1. O9 Sc2 Te2 in P-31m, #162, Lu on the Sc site: ML-HSE06 hybrid DFT (remark: further charges may be stable) (+1/0) donor level above the valence band 0.55 eV
2. N1 O3 Sc4 in Pm-3m, #221: ML-r2SCAN meta-GGA formation energy from the elements -2.95 eV/atom
3. N5 Ni4 in I4/m, #87: ML-r2SCAN meta-GGA resistivity ρ at 300 K 47 μΩ cm
4. Bi1 Ga7 Li8 Te16 in P2, #3: ML-r2SCAN+rVV10 bulk modulus B 29.5 GPa
5. Mo3 S1 in P4/mmm, #123: ML-r2SCAN meta-GGA resistivity ρ at 300 K 31.9 μΩ cm
6. As3 Ga1 Sc2 in Cc, #9: ML-r2SCAN+rVV10 (remark: without LO-TO splitting) highest Γ-point phonon frequency 281 1/cm
7. β-In0.5Al1.5O3–β-Al1.25In0.25Ga0.5O3 heterointerface on a (001) β-Ga2O3 substrate: an ML model of a dielectric-dependent hybrid + spin-orbit coupling (remark: this method failed a lab check) VBO (β-Al1.5In0.5O3 relative to β-Al1.25In0.25Ga0.5O3) -0.05 eV
8. Hf1 Mg1 S3 in R-3, #148: ML-r2SCAN meta-GGA optical dielectric constant calculated with r2SCAN 6.64